Estimated by a model fitted to DFT

According to estimated r2SCAN+rVV10, hexagonal Sc₅Ge₃(0001)/cubic SrF₂(111) (remark: this method failed a lab check: work of separation) has an ideal work of separation of 0.83 J m-2.
According to estimated r2SCAN+rVV10, hexagonal close-packed Lu(0001)/L12 Ni₃Si(111) has an ideal work of separation of 3.99 J m-2.
According to estimated r2SCAN+rVV10, B2 ThTe(111)/tetragonal Ti₅Si₄(001) has an ideal work of separation of 2.96 J m-2.
According to estimated r2SCAN+rVV10, C11b TaNi₂(112)/A15 Nb₃Au(100) has an ideal work of separation of 4.69 J m-2.